Machine-learning estimates, not calculations

formula, theory, remark, work of separation [J/m²]
In6WO12(0001) [R-3]/KLaTe2(01-12) [R-3m], surrogate r²SCAN+rVV10, -, 0.96
P4/mmm MnIr(110) on Imm2 Cu2SnTe3(101), surrogate r²SCAN+rVV10, -, 2.33
HfO2(001) [Pbca]/K2PdCl4(001) [P4/mmm], surrogate r²SCAN+rVV10, -, 0.29
P-3m1 SiTe2(0001) on P42/mnm MoO2(100), surrogate r²SCAN+rVV10, -, 0.45
Ag2F(01-11) [P-3m1]/La2O2Te(103) [I4/mmm], surrogate r²SCAN+rVV10, this method failed a lab check: work of separation, 1.26
Ta2B(001) [I4/mcm]/NbFeSb(100) [F-43m], surrogate r²SCAN+rVV10, this method failed a lab check: work of separation, 4.11
Pt(001) on PbO(001) (litharge structure), surrogate r²SCAN+rVV10, this method failed a lab check: a work of adhesion's change between two substrates, 1.42
Cr2AlC(0001) [P63/mmc]/BaSiN2(010) [Cmce], surrogate r²SCAN+rVV10, this method failed a lab check: work of separation, 0.86
Ti2GaN(0001) [P63/mmc]/Co2AlSi2(0001) [P-3m1], surrogate r²SCAN+rVV10, -, 4.59
Pt(111) [Fm-3m]/Bi2Ti4O11(201) [C2/c], surrogate r²SCAN+rVV10, this method failed a lab check: work of separation, 1.02
P63/mmc Re(10-10) on Cmcm BaPd(010), surrogate r²SCAN+rVV10, -, 2.16
Fd-3m YIr2(100) on Pm-3m LaPd3(100), surrogate r²SCAN+rVV10, -, 3.63
Ge(110) [Fd-3m]/Ca2SnO4(010) [Pbam], surrogate r²SCAN+rVV10, -, 1.71
P6/mmm SrAg5(0001) on R-3m SnSb2Te4(0001), surrogate r²SCAN+rVV10, this method failed a lab check: work of separation, 0.98
Pt(100) [Fm-3m]/CuBr(110) [F-43m], surrogate r²SCAN+rVV10, this method failed a lab check: work of separation, 1.39
Fm-3m HgPo(110) on P21/c LaTaO4(100), surrogate r²SCAN+rVV10, this method failed a lab check: work of separation, 0.45